Rough figures, taken from calculations and perturbed at random

According to approximate HSE06, a complex of an aluminum atom occupying a germanium site and a Sn_Ge substitution in diamond-cubic Ge has a E_B (neutral) of 0 eV.
At the approximate r2SCAN level, Cr atom at an interstitial site carrying total charge +2 in Si3N4 (β-phase, unpaired electrons: 4) shows a migration barrier (along [0 0 1]) of 0.43 eV.